Surrogate-model predictions

With ML-predicted r2SCAN, we obtain for migration of the Al_{In}–Va_{In} pair in zinc-blende InP (q = -3) a migration barrier of 2.26 eV.

Calculations on the complex formed by a Na atom occupying an Al lattice site and a Sn atom occupying an Al lattice site in alpha-Al2O3 in R-3c, rhombohedral with ML-estimated HSE06 (remark: shallow levels aren't counted) yield a (+/0) CTL above the VBM of 0.87 eV.